Properties predicted by machine learning for possibly hypothetical materials (not calculations):

| crystal | space group | system | functional | remark | result |
|---|---|---|---|---|---|
| a-Hf<sub>0.45</sub>Al<sub>0.3</sub>Si<sub>0.25</sub>O<sub>0.489</sub>N<sub>0.908</sub> | - | - | ML-r²SCAN with HSE06's shift | a learned potential made the glass; this method failed a lab check | predicted Tauc optical gap 3.62 eV |
| BaNb<sub>2</sub>PtSe<sub>13</sub> | P-1, #2 | - | ML-DFT-r2SCAN | - | formation energy per atom -0.74 eV per atom |
| interface of SrSnO<sub>3</sub> with Ba<sub>x</sub>Pb<sub>1−x</sub>ZrO<sub>3</sub> (x = 0.5) on NdGaO<sub>3</sub>(001) | - | - | an ML model of a dielectric-dependent hybrid + spin-orbit coupling | this method failed a lab check | barrier height for electrons going from the first layer to the second layer 0.51 eV |
| Zn<sub>3</sub>FeO<sub>4</sub> | C2/m, #12 | - | ML-r²SCAN+U, with HSE06's ε∞ | - | static dielectric constant κ 14.9 |
| K2C6O4Cl2·2H2O | P21/c | - | ML-r²SCAN and r²SCAN+rVV10 | - | electronic contribution to the dielectric constant 3.07 |
| Ca<sub>6</sub>Ga<sub>2</sub>SnAs<sub>10</sub>Pb<sub>5</sub> | Cm, #8 | - | ML-r²SCAN+rVV10 | - | formation energy per atom -0.73 eV per atom |
| SrPdAs2 | P4/nmm | (102) surface | ML-RPBE | - | *NH adsorption energy ΔE from RPBE 0.41 eV |
| Mn3Zn21CuPt7 | Pm-3m | - | ML-DFT-r2SCAN | - | formation energy per atom -0.36 eV per atom |
| GaSb(001) covered by LuB<sub>2</sub> | - | - | ML-DFT-r2SCAN | - | interfacial energy 1.18 J/m^2 |
| amorphous Hf52Zr45Si3 oxynitride with 44% N | - | - | ML-r²SCAN+rVV10 | a learned potential made the glass | Young's modulus 157 GPa |
| Sc<sub>2</sub>SnSe<sub>5</sub> | C2/m, #12 | neutral scandium-site vacancy (V<sub>Sc</sub>), Sc-rich conditions | ML-r²SCAN+rVV10 | - | formation enthalpy 6.94 eV |
| amorphous 68SiO<sub>2</sub>–21MgO–11HfO<sub>2</sub> (mol%) | - | - | ML-DFT-r2SCAN | a learned potential made the glass | static k value 6.15 |
| NiSc<sub>2</sub>O<sub>4</sub> | Cmc2<sub>1</sub>, #36 | oxygen interstitial (O<sub>i</sub>) | ML-r²SCAN with HSE06 band edges | further charges may be stable | ε(0/+1) − E<sub>v</sub> 0.70 eV |
| interface of Cd<sub>x</sub>Mg<sub>1−x</sub>S (x = 0.875) with In<sub>x</sub>Al<sub>1−x</sub>As (x = 0.1875) on InP(001) | - | - | ML-HSE06 + spin-orbit coupling | this method failed a lab check | barrier height for electrons going from the first layer to the second layer 0.73 eV |
| HfMoO<sub>4</sub> (11-21) | P-6, #174 | - | ML-r²SCAN+rVV10 | - | IP 5.27 eV |
| DyTh<sub>3</sub>GaCo<sub>9</sub>Hg | Amm2, #38 | - | ML-DFT-r2SCAN | - | elastic shear modulus 39.1 GPa |